Estimates from a network trained on simulations for possibly hypothetical materials (not first-principles results):

## Ba5Np4AlCu4Bi2 (P4/mbm)
ML-r2SCAN results
plasma frequency along the direction where it is lowest: 0.9 eV

## Sr2Ca (Pnma)
ML-r2SCAN results
plasma frequency along the direction where it is lowest: 2.1 eV

## Y3CoAl (C2/m)
ML-r2SCAN results
plasma frequency along the direction where it is lowest: 1.4 eV

## ordered SrAu2Zn1.5Mg0.5 (P-4m2)
ML-r2SCAN results
plasma frequency along the direction where it is lowest: 4.3 eV

## Mn3CoAl10 (C2/m)
ML-r2SCAN results
plasma frequency along the direction where it is lowest: 1.9 eV

## Ni2Pd3Al2 (C2/m)
ML-r2SCAN results
plasma frequency along the direction where it is lowest: 4.3 eV

## PrMg5Ru2 (P4_2/ncm)
ML-r2SCAN results
plasma frequency along the direction where it is lowest: 2.7 eV

## Ni5SnS2 (I4/mmm)
ML-r²SCAN+rVV10 results
plasma frequency along the direction where it is lowest: 0.8 eV

## GeScSb (Pnma)
ML-r2SCAN results
plasma frequency along the direction where it is lowest: 2.1 eV

## La2GeSb (Cmcm)
ML-r²SCAN+rVV10 results
plasma frequency along the direction where it is lowest: 1.5 eV

## SeHfZr2As4 (P2/m)
ML-r2SCAN results
plasma frequency along the direction where it is lowest: 2.0 eV

## La2Ni3Si4 (Cmce)
ML-r2SCAN results
plasma frequency along the direction where it is lowest: 2.4 eV

## Hf2MgTi4Al7 (P-1)
ML-r2SCAN results
plasma frequency along the direction where it is lowest: 2.1 eV

## Hf3Tc2Zn3 (P-62m)
ML-r2SCAN results
plasma frequency along the direction where it is lowest: 3.1 eV

## CaCo2C2 (I4/mmm)
ML-r2SCAN results
plasma frequency along the direction where it is lowest: 3.5 eV

## Co2Si2NiPPt18 (P1)
ML-r2SCAN results
plasma frequency along the direction where it is lowest: 2.5 eV